Estimated by a model fitted to DFT

Task: estimate the ML-predicted HSE06 result for N on the O site paired with a O vacancy, q = +3 in monoclinic HfO2.
Answer: diffusion barrier 2.05 eV